# Neural-network predictions for possibly hypothetical materials (not simulated directly)

(20-1) Ba6Li3Np3In2O21 surface (space group C2), from the bulk band edges; ML-HSE06 hybrid DFT; ionization potential 5.80 eV
(10-13) Ca3(AlO3)P surface (space group P6_3/mmc), from the bulk band edges; ML-HSE06 hybrid DFT; ionization potential 3.42 eV
(110) Sr5As2OTe surface (space group P4/mmm), from the bulk band edges; ML-HSE06 hybrid DFT; ionization potential 2.52 eV
(11-20) LiCr(CO3)2 surface (space group R-3), from the bulk band edges; ML-HSE06 hybrid DFT; ionization potential 8.55 eV
(101) CaMgTiO4 surface (space group Pnma), from the bulk band edges; ML-HSE06 hybrid DFT; ionization potential 6.22 eV
(01-11) NaK2Sc(PO4)2 surface (space group P-3m1), from the bulk band edges; ML-HSE06 hybrid DFT; ionization potential 6.40 eV
(111) calcium hydride chloride surface (space group P4/nmm), from the bulk band edges; ML-HSE06 hybrid DFT; ionization potential 6.25 eV
(010) Si2P2S6 surface (space group P2_1/c), from the bulk band edges; ML-HSE06 hybrid DFT; ionization potential 6.74 eV
ZrSnF6 (space group R-3), (10-10) surface, from the bulk band edges; ML-r2SCAN meta-GGA; ionization potential 7.39 eV
(110) Aurivillius-phase Bi2W2O9 surface (space group Pbcn), from the bulk band edges; ML-r2SCAN meta-GGA; ionization potential 7.15 eV
(12-1) MgZrS3 surface (space group P2_1/m), from the bulk band edges; ML-HSE06 hybrid DFT; ionization potential 6.63 eV
PdP2 (space group P21/c), (100) surface, from the bulk band edges; ML-r2SCAN meta-GGA; ionization potential 5.28 eV